CdP8O19 (Pnma) was studied in ML-r2SCAN+rVV10, where its highest longitudinal phonon frequency at gamma equals 1421 cm-1.